At the ML-DFT-r2SCAN level, the interface between crystalline TaCuN2 and a-ZrO2 (remark: a learned potential made the glass; this method failed a lab check) shows an effective work function of the metal on the dielectric of 4.02 eV.

At the ML-DFT-r2SCAN level, the interface between NiSi3 and a-Al2O3, with 4.5 O/nm² at the interface (remark: a learned potential made the glass; this method failed a lab check) shows an effective work function of the metal on the dielectric of 4.18 eV.

According to ML-DFT-r2SCAN, the interface between ScRu and a-ZrO2 (remark: a learned potential made the glass; this method failed a lab check) has an effective work function of the metal on the dielectric of 3.71 eV.

At the ML-DFT-r2SCAN level, the interface between crystalline Nb3Al and a-HfO2, with 7 O/nm² at the interface (remark: a learned potential made the glass; this method failed a lab check) shows an effective work function of the metal on the dielectric of 3.99 eV.

At the ML-DFT-r2SCAN level, crystalline Ir3Re on amorphous Al2O3 (remark: a learned potential made the glass; this method failed a lab check) shows an effective work function of the metal on the dielectric of 5.22 eV.

According to ML-DFT-r2SCAN, the interface between Hf3Ca and a-HfO2 (remark: a learned potential made the glass; this method failed a lab check) has an effective work function of the metal on the dielectric of 3.26 eV.

At the ML-DFT-r2SCAN level, crystalline Hf3TaN4 on amorphous Al2O3 (remark: a learned potential made the glass; this method failed a lab check) shows an effective work function of the metal on the dielectric of 4.93 eV.

At the ML-DFT-r2SCAN level, the interface between crystalline Mo3AlN4 and a-ZrO2 (remark: a learned potential made the glass; this method failed a lab check) shows an effective work function of the metal on the dielectric of 3.73 eV.

According to ML-DFT-r2SCAN, the interface between crystalline Zr3Hf and a-ZrO2 (remark: a learned potential made the glass; this method failed a lab check) has an effective work function of the metal on the dielectric of 3.57 eV.

At the ML-DFT-r2SCAN level, TaRu on amorphous SiO2 (remark: a learned potential made the glass; this method failed a lab check) shows an effective work function of the metal on the dielectric of 4.17 eV.

According to ML-DFT-r2SCAN, the interface between Ti3Cu and a-ZrO2, with 4.5 O/nm² at the interface (remark: a learned potential made the glass; this method failed a lab check) has an effective work function of the metal on the dielectric of 3.68 eV.

According to ML-DFT-r2SCAN, the interface between Mo3Ag and a-HfO2, with 7 O/nm² at the interface (remark: a learned potential made the glass; this method failed a lab check) has an effective work function of the metal on the dielectric of 4.65 eV.

According to ML-DFT-r2SCAN, the interface between Be3Sb and a-HfO2 (remark: a learned potential made the glass; this method failed a lab check) has an effective work function of the metal on the dielectric of 3.43 eV.

At the ML-DFT-r2SCAN level, the interface between crystalline MoCoC2 and a-HfO2 (remark: a learned potential made the glass; this method failed a lab check) shows an effective work function of the metal on the dielectric of 4.55 eV.

According to ML-DFT-r2SCAN, Mg3Al on amorphous Al2O3 (remark: a learned potential made the glass; this method failed a lab check) has an effective work function of the metal on the dielectric of 3.39 eV.

At the ML-DFT-r2SCAN level, SiPd on amorphous SiO2 (remark: a learned potential made the glass; this method failed a lab check) shows an effective work function of the metal on the dielectric of 4.35 eV.

According to ML-DFT-r2SCAN, the interface between In3Al and a-Al2O3 (remark: a learned potential made the glass; this method failed a lab check) has an effective work function of the metal on the dielectric of 3.86 eV.

According to ML-DFT-r2SCAN, the interface between RuHf and a-Al2O3 (remark: a learned potential made the glass; this method failed a lab check) has an effective work function of the metal on the dielectric of 3.79 eV.

At the ML-DFT-r2SCAN level, the interface between largely disordered BaZr and a-SiO2 (remark: a learned potential made the glass; this method failed a lab check) shows an effective work function of the metal on the dielectric of 2.79 eV.

According to ML-DFT-r2SCAN, Sn3Ni on amorphous HfO2 (remark: a learned potential made the glass; this method failed a lab check) has an effective work function of the metal on the dielectric of 4.32 eV.

At the ML-DFT-r2SCAN level, largely disordered BeCa on amorphous ZrO2 (remark: a learned potential made the glass; this method failed a lab check) shows an effective work function of the metal on the dielectric of 3.50 eV.

According to ML-DFT-r2SCAN, the interface between crystalline MgCu and a-HfO2 (remark: a learned potential made the glass; this method failed a lab check) has an effective work function of the metal on the dielectric of 3.48 eV.

According to ML-DFT-r2SCAN, the interface between W3Fe and a-HfO2 (remark: a learned potential made the glass; this method failed a lab check) has an effective work function of the metal on the dielectric of 3.91 eV.

According to ML-DFT-r2SCAN, the interface between crystalline LaN and a-HfO2, with 7 O/nm² at the interface (remark: a learned potential made the glass; this method failed a lab check) has an effective work function of the metal on the dielectric of 3.97 eV.